Machine-learning estimates, not calculations

Within surrogate r2SCAN+rVV10, a Pd3S(001)/BaZrO3(110) junction (remark: this method failed a lab check: work of separation) is found to have a work of separation of 0.93 J/m².

Within surrogate r2SCAN+rVV10, an Ag(100)/TmOI(001) junction (remark: this method failed a lab check: work of separation) is found to have a work of separation of 0.56 J/m².

P4/mmm FePt(100) on Fm-3m Rb2O(100) was studied in surrogate r2SCAN+rVV10 (remark: this method failed a lab check: work of separation), where its work of separation equals 0.65 J/m².

Within surrogate r2SCAN+rVV10, a FePd(001)/YRh2(100) junction is found to have a work of separation of 4.21 J/m².

a Ti2O(10-10)/Na3As(10-10) junction was studied in surrogate r2SCAN+rVV10 (remark: this method failed a lab check: work of separation), where its work of separation equals 1.43 J/m².

Within surrogate r2SCAN+rVV10, a BaNiO3(10-10)/SiS2(100) junction is found to have a work of separation of 0.17 J/m².

Within surrogate r2SCAN+rVV10, Pm-3n V3Ge(100) on I-43d Cu15Si4(100) is found to have a work of separation of 3.72 J/m².

a Cu2ZnSiTe4(110)/LaLuO3(001) junction was studied in surrogate r2SCAN+rVV10, where its work of separation equals 0.93 J/m².

Fm-3m Pt(111) on R3m Sb2TeSe2(0001) was studied in surrogate r2SCAN+rVV10 (remark: this method failed a lab check: work of separation), where its work of separation equals 1.34 J/m².

Cmcm ZrSi2(010) on Pnma Nb2C(100) was studied in surrogate r2SCAN+rVV10, where its work of separation equals 3.74 J/m².

Within surrogate r2SCAN+rVV10, a LaMg(110)/AgAlS2(101) junction (remark: this method failed a lab check: work of separation) is found to have a work of separation of 1.97 J/m².

Within surrogate r2SCAN+rVV10, a TaNi2(001)/Ag3PS4(010) junction (remark: this method failed a lab check: work of separation) is found to have a work of separation of 2.51 J/m².

I-42d CuInTe2(103) on P-3m1 ZrS2(0001) was studied in surrogate r2SCAN+rVV10, where its work of separation equals 0.28 J/m².

Within surrogate r2SCAN+rVV10, a Cr(110)/Sr3BiN(100) junction (remark: this method failed a lab check: work of separation) is found to have a work of separation of 1.68 J/m².

I4/m Nb4N5(001) on Fm-3m K2SnCl6(100) was studied in surrogate r2SCAN+rVV10 (remark: this method failed a lab check: work of separation), where its work of separation equals 0.79 J/m².

a Fe2B(001)/Mo3Si(100) junction was studied in surrogate r2SCAN+rVV10, where its work of separation equals 4.85 J/m².